Formula, Method, Remark, Valence band step from In₀.₅₆₂₅Al₀.₄₃₇₅As to In₀.₃₁₂₅Ga₀.₆₈₇₅Sb [eV]
"Ga₀.₆₈₇₅In₀.₃₁₂₅Sb/Al₀.₄₃₇₅In₀.₅₆₂₅As heterostructure, (001) orientation, at the in-plane lattice constant of ZnTe", ML-HSE06+SOC, this method failed a lab check, 0.89